The following values are all machine-learning estimates of the named functional's results, rather than calculations or measurements. Some random noise has been added.

Based on estimated DFT-HSE06, the association energy (energy cost of separating the pair) for neutral pair from neutral constituents for the Cd-Ca pair (Cd_{Ge}–Ca_{Ge}) in rutile germanium dioxide (P42/mnm, tetragonal) is estimated at 0.03 eV.
At the estimated DFT-HSE06 level, the Eb for neutral defects (energy cost of separating the pair) for a chromium-for-zirconium substitution next to a chlorine-for-oxygen substitution in monoclinic zirconium(IV) oxide is 5.2 eV.
The estimated DFT-r2SCAN number for the interface segregation energy (lowest-energy interface site minus semiconductor bulk site) of a single nickel interstitial at the interface of Ge(001) with an overlayer of a-La0.6Al0.4O1.5 (remark: an idealized interface; a learned potential made the glass) is -1.4 eV.
In the case of Ti on Zn's site next to interstitial Mn in wurtzite ZnO (P63mc), the binding energy (positive if they attract) (between neutral defects) from estimated DFT-HSE06 is 0.5 eV.
We report the estimated DFT-r2SCAN dopant segregation energy (positive if the dopant prefers the semiconductor interior to every interface site) for the Zn/Si(001) heterointerface hosting a single lithium interstitial (remark: an idealized interface) as -0.7 eV.
The bulk-to-interface transfer energy (dopant energy at the best interface site minus that in the semiconductor) that estimated DFT-r2SCAN assigns to an interface between HfGe and Si(110) containing substitutional tin (remark: an idealized interface) is about -0.7 eV.
Within estimated DFT-r2SCAN, the interface segregation energy (referenced to the dopant inside the semiconductor, negative if the best interface site attracts it) for the Ta/Ge(001) interface with the Se_Ge substitutional defect (remark: an idealized interface) comes to -2.24 eV.
